Estimated by a model fitted to DFT

## Pt(111) with an YNi2(111) overlayer
estimated r²SCAN+rVV10 results
work of separation: 4.4 J/m²

## SnF3(100) with a cubic CdSe(100) overlayer
estimated r²SCAN+rVV10 results
work of separation: 0.5 J/m²

## interface between Co(0001) and KMgF3(110)
estimated r²SCAN+rVV10 results
remark: this method failed a lab check: a work of adhesion's change between two substrates
work of separation: 0.5 J/m²

## Fm-3m Cu(100) on R-3 MgPdF6(0001)
estimated r²SCAN+rVV10 results
remark: this method failed a lab check: work of separation
work of separation: 2.8 J/m²

## Sm2O2Se(01-11) with a BaZnF4(110) overlayer
estimated r²SCAN+rVV10 results
work of separation: 1 J/m²

## Pnnm CrB4(001) on P-6m2 ZrTe(10-11)
estimated r²SCAN+rVV10 results
work of separation: 3 J/m²

## interface between Sr(111) and B-terminated AlB2(0001)
estimated r²SCAN+rVV10 results
remark: this method has passed no lab check, and failed one on pairs that react
work of separation: 2.7 J/m²

## Cmcm ZrSi(001) on Pbcn W2C(010)
estimated r²SCAN+rVV10 results
work of separation: 4.3 J/m²

## TaSb2(001) with a Cd(10-11) overlayer
estimated r²SCAN+rVV10 results
work of separation: 1.9 J/m²

## interface between V(110) and RuO2(101)
estimated r²SCAN+rVV10 results
remark: this method has passed no lab check, and failed one on pairs that react
work of separation: 5.8 J/m²

## TiN(100) with a Ni3Si(110) overlayer
estimated r²SCAN+rVV10 results
work of separation: 2.8 J/m²

## CoSn2(110) with a RuO2(101) overlayer
estimated r²SCAN+rVV10 results
work of separation: 1.9 J/m²